Compound	Symmetry	Theory	Result
Ca₂Ni₃CuAl₄	P-4m2	ML-r2SCAN meta-GGA	max. plasma freq. 5.3 eV
YbFeTcO₆	P312	ML-r2SCAN meta-GGA	largest atom-resolved magnetic moment 3.7 Bohr magnetons